Within ML-r²SCAN, amorphous Si54H27Ge19 at 1.978 g/cm³ (remark: a learned potential made the glass) is found to have a static relative permittivity εr of 13.0.
Within ML-r²SCAN, amorphous Y57Ni29P14 oxide (remark: a learned potential made the glass) is found to have a static relative permittivity εr of 15.1.
non-crystalline Sr0.58Hf0.42OxNy (N/(N+O) = 0.64) was studied in ML-r²SCAN (remark: a learned potential made the glass), where its static relative permittivity εr equals 16.1.
Within ML-r²SCAN, non-crystalline Si0.81Sr0.15Ge0.04O1.85 (remark: a learned potential made the glass) is found to have a static relative permittivity εr of 5.46.
amorphous Sn61Zr19Hf13In7 oxide was studied in ML-r²SCAN (remark: a learned potential made the glass), where its static relative permittivity εr equals 16.5.
non-crystalline Y0.73Mg0.27O1.365 was studied in ML-r²SCAN (remark: a learned potential made the glass), where its static relative permittivity εr equals 16.9.
amorphous Cr59Zr32Si9 oxide was studied in ML-r²SCAN (remark: a learned potential made the glass), where its static relative permittivity εr equals 13.0.
Within ML-r²SCAN, non-crystalline Ge24S18Se45Te13 (remark: a learned potential made the glass) is found to have a static relative permittivity εr of 8.7.
Within ML-r²SCAN, non-crystalline Si0.82Ge0.18O2 (remark: a learned potential made the glass) is found to have a static relative permittivity εr of 4.07.
non-crystalline Si0.92Al0.08OxNy (N/(N+O) = 0.32) was studied in ML-r²SCAN (remark: a learned potential made the glass), where its static relative permittivity εr equals 5.50.
Within ML-r²SCAN, amorphous Ge39Bi33La28 oxide (remark: a learned potential made the glass) is found to have a static relative permittivity εr of 18.1.
Within ML-r²SCAN, amorphous Si78Zr22 oxynitride with 37% N (remark: a learned potential made the glass) is found to have a static relative permittivity εr of 8.6.
Within ML-r²SCAN, amorphous Ti9As24Se67 (remark: a learned potential made the glass) is found to have a static relative permittivity εr of 12.0.
amorphous Ba32Mo28Si25In15 oxide was studied in ML-r²SCAN (remark: a learned potential made the glass), where its static relative permittivity εr equals 11.2.
non-crystalline Ge30S51Sb19 was studied in ML-r²SCAN (remark: a learned potential made the glass), where its static relative permittivity εr equals 17.0.
non-crystalline Ge21Se42Te37 was studied in ML-r²SCAN (remark: a learned potential made the glass), where its static relative permittivity εr equals 14.4.
non-crystalline Si0.79Y0.21OxNy (N/(N+O) = 0.5) was studied in ML-r²SCAN (remark: a learned potential made the glass), where its static relative permittivity εr equals 9.5.
Within ML-r²SCAN, amorphous Hf84Nb12Al4 oxide (remark: a learned potential made the glass) is found to have a static relative permittivity εr of 19.5.
amorphous Te50W50 oxide was studied in ML-r²SCAN (remark: a learned potential made the glass), where its static relative permittivity εr equals 20.3.
amorphous B38Bi31Ca31 oxide was studied in ML-r²SCAN (remark: a learned potential made the glass), where its static relative permittivity εr equals 13.9.
Within ML-r²SCAN, amorphous S82Hf18 oxynitride with 90% N (remark: a learned potential made the glass) is found to have a static relative permittivity εr of 10.5.
Within ML-r²SCAN, non-crystalline Te0.81Nb0.19O2.095 (remark: a learned potential made the glass) is found to have a static relative permittivity εr of 26.0.
amorphous Sb80Sn15Ga5 oxide was studied in ML-r²SCAN (remark: a learned potential made the glass), where its static relative permittivity εr equals 14.7.
Within ML-r²SCAN, non-crystalline Ba0.61Ta0.32Nb0.07O1.585 (remark: a learned potential made the glass) is found to have a static relative permittivity εr of 14.3.
Within ML-r²SCAN, non-crystalline Ca0.64Mg0.18Zn0.1In0.08O1.04 (remark: a learned potential made the glass) is found to have a static relative permittivity εr of 13.4.
non-crystalline Y0.44Hf0.3P0.26OxNy (N/(N+O) = 0.13) was studied in ML-r²SCAN (remark: a learned potential made the glass), where its static relative permittivity εr equals 15.0.
amorphous Fe54Al28Nb13Ta5 oxide was studied in ML-r²SCAN (remark: a learned potential made the glass), where its static relative permittivity εr equals 14.7.
Within ML-r²SCAN, amorphous Si20Ge7Te49Ag24 (remark: a learned potential made the glass) is found to have a static relative permittivity εr of 21.6.
Within ML-r²SCAN, non-crystalline Al0.53Si0.47OxNy (N/(N+O) = 0.38) (remark: a learned potential made the glass) is found to have a static relative permittivity εr of 8.0.
Within ML-r²SCAN, non-crystalline Al0.56Bi0.44O1.5 (remark: a learned potential made the glass) is found to have a static relative permittivity εr of 15.9.
non-crystalline Ta0.81B0.19O2.31 was studied in ML-r²SCAN (remark: a learned potential made the glass), where its static relative permittivity εr equals 16.0.
non-crystalline Ti0.84Al0.16O1.92 was studied in ML-r²SCAN (remark: a learned potential made the glass), where its static relative permittivity εr equals 26.8.